Estimated by a model fitted to DFT

At the surrogate r2SCAN+rVV10 level, Cmcm hafnium digermanide (010)/Fm-3m calcium oxide (100) (remark: this method failed a lab check: work of separation) shows a work of separation of 0.87 J/m².
According to surrogate r2SCAN+rVV10, Pm-3m TiTc(110)/P63/mmc Pm(0001) has a work of separation of 3.21 J/m².
According to surrogate r2SCAN+rVV10, Pm-3m TbHg(110) on Pna21 ZnGeN2(010) (remark: this method failed a lab check: work of separation) has a work of separation of 2.48 J/m².
According to surrogate r2SCAN+rVV10, Pnma platinum silicide (011)/Fm-3m palladium(111) has a work of separation of 3.7 J/m².